Estimates for ideal, clean interfaces

With surrogate r²SCAN+rVV10, we obtain for R-3m Sr3P2O8(0001) on P-3c1 Mg4Ta2O9(0001) a work of separation W_sep of 2.03 J m-2.
With surrogate r²SCAN+rVV10, we obtain for a film of hexagonal Be(0001) on orthorhombic Nb2C(100) a work of separation W_sep of 3.67 J m-2.